Crystal; Symmetry; Functional; Shear elastic modulus [GPa]
Co6PdNi; P4/mmm; ML-DFT-r2SCAN; 85